# Neural-network predictions for possibly hypothetical materials

When Hf2ZrPd3 (P4/mmm) is calculated with ML-r2SCAN meta-GGA, the shear modulus is 31.8 GPa. When Be4Sn3As6P2 (P-1) is calculated with ML-r2SCAN meta-GGA, the shear modulus is 45.5 GPa.